Properties predicted by machine learning for possibly hypothetical materials (not calculations).

| Crystal | Space group | Theory | Lowest bulk plasmon energy [eV] |
|---|---|---|---|
| As4 Ni4 Zr3 | P-31m | ML-DFT-r2SCAN | 19.1 |